Estimates, from a fitted model

# ML-estimated enthalpy of formation ΔH_f [eV/atom]; ML-estimated thermal conductivity k [W/(cm K)]; ML-estimated average volume per atom [Å³]; ML-estimated Debye temperature [K]; ML-estimated T_m [K]
Rb3CdH5 | -0.23 0.015 21.9 196 650
Rb2LiErCl6 (Fm-3m) | -2.45 0.008 27.4 205 980
Al6Rh5 | -1.03 0.71 13.96 481 2000
CaIF (P4/nmm) | -3.03 0.023 24.8 207 1100
Lu2Si3 | -0.68 0.16 18.26 380 1800
V2S5 | -0.83 0.035 18.28 326 1100
Zr<sub>0.73</sub>V<sub>0.27</sub>N (Fm-3m, no. 225) | -1.68 0.15 11.26 605 2700
AgEuO2 | -2.19 0.042 17.23 248 1800
BeSb<sub>2</sub>(H<sub>4</sub>O<sub>3</sub>)<sub>6</sub> | -1.21 0.016 8.59 382 570
ZrAlMo | -0.38 0.13 17.73 368 1900
Rb<sub>2</sub>HgCl<sub>4</sub> | -1.64 0.0062 32.6 114 640
KTaBi<sub>2</sub>O<sub>6</sub> | -2.04 0.012 15.25 292 1400
Al<sub>3</sub>Cl | -0.53 0.26 20.1 395 890
Cs<sub>2</sub>H<sub>5</sub>F<sub>7</sub> | -2.09 0.011 15.49 175 330
SrY3SbMoO10 | -3.04 0.013 14.06 405 1700
Hg<sub>10</sub>SbAu<sub>13</sub> | -0.05 0.18 19.66 121 720